# Output of a DFT surrogate

We ran ML-r²SCAN on CaMn2O3 (P-3m1) and found that its hole mass is 3.3 m_e. When Rb2HgCl4·H2O(010) surface (Pbam) (from the bulk band edges) is calculated with ML-r²SCAN, the ionization potential is 6.27 eV. We ran ML-r2SCAN+rVV10 on a Ru (0001) coating on VSi-terminated V3Si (001) (remark: this method failed a lab check) and found that its work of separation is 5.15 J/m². We ran ML-HSE06 on O on S's site in BS (R-3m) (remark: further charges may be stable) and found that its transition level above valence band (0/-1) is 2.45 eV. We ran ML-r2SCAN+rVV10 with HSE06 band edges on the CaS (100)/InSb (110) heterointerface and found that its valence offset (film less substrate) is -1.53 eV. When Pm-3m NiAl(110) on Pnma LaBO3(011) is calculated with ML-r2SCAN+rVV10 with HSE06 band edges (remark: this method failed a lab check), the electron barrier is 3.40 eV. We ran ML-r²SCAN on Mn2Ni3Si3 (Im-3m) and found that its plasma frequency is 2.40 eV. When Rb2ClF·2H2O (Pmm2) is calculated with ML-HSE06, the electronic permittivity is 2.10.